Surrogate-model predictions for real and hypothetical materials:

Calculations on gadolinium lead gallium oxide (GdPbGaO4) (Pnma) with ML-r2SCAN yield a bulk modulus K of 89 GPa.

With ML-r2SCAN, we obtain for intermetallic TiCoNi2 (Amm2) a bulk modulus K of 201 GPa.

With ML-r2SCAN, we obtain for Zr4TiNbCu4C6 (I4/mmm) a bulk modulus K of 203 GPa.

Calculations on MgPtSbO6 (P-31c) with ML-r2SCAN yield a bulk modulus K of 139 GPa.

Calculations on Ti2RhPt6 (C2/m) with ML-r2SCAN yield a bulk modulus K of 249 GPa.

With ML-r2SCAN, we obtain for YMg6Sc7Al27Ir9 (Imm2) a bulk modulus K of 121 GPa.

Calculations on La3Ti2Zn3Ni4Ge9 (P4mm) with ML-r2SCAN yield a bulk modulus K of 106 GPa.

With ML-r2SCAN, we obtain for gallium chromium oxide (Ga2Cr3O12) (Pbca) a bulk modulus K of 42 GPa.

Calculations on SrYNbCr3O13 (P2) with ML-r2SCAN+U yield a bulk modulus K of 69 GPa.

Calculations on intermetallic PdRu5Fe4 (P4/mmm) with ML-r2SCAN yield a bulk modulus K of 227 GPa.

Calculations on intermetallic MnCu4Zn7 (P-1) with ML-PBEsol yield a bulk modulus K of 130 GPa.

Calculations on CaAs4Pt2Au (P6/mmm) with ML-r2SCAN yield a bulk modulus K of 102 GPa.

With ML-r2SCAN+rVV10, we obtain for lanthanum magnesium beryllium boride (LaMgBe3B) (P6/mmm) a bulk modulus K of 78 GPa.

Calculations on MgTiTe (P-3m1) with ML-r2SCAN+rVV10 yield a bulk modulus K of 41 GPa.

With ML-r2SCAN, we obtain for Pd4SiSb3 (Pm) a bulk modulus K of 118 GPa.

Calculations on Cu7Ni2Te12 (P-31m) with ML-r2SCAN+rVV10 yield a bulk modulus K of 68 GPa.

With ML-r2SCAN, we obtain for Y5Pt4Zn (P4/mmm) a bulk modulus K of 105 GPa.

With ML-r2SCAN, we obtain for Ga26O3N21 (Pm) a bulk modulus K of 169 GPa.

With ML-r2SCAN, we obtain for intermetallic GaLaPtAg (Amm2) a bulk modulus K of 93 GPa.

With ML-r2SCAN, we obtain for intermetallic ScTiCoNi (P-1) a bulk modulus K of 126 GPa.

With ML-r2SCAN, we obtain for LaSm2Pt5 (I-42d) a bulk modulus K of 123 GPa.

With ML-r2SCAN+rVV10, we obtain for niobium sulfide (Nb4S10) (R3) a bulk modulus K of 33 GPa.

With ML-r2SCAN+rVV10, we obtain for ordered In0.5Al0.5Br2 (Pnna) a bulk modulus K of 14 GPa.

Calculations on Rb3Na3As2 (P-4m2) with ML-r2SCAN yield a bulk modulus K of 16 GPa.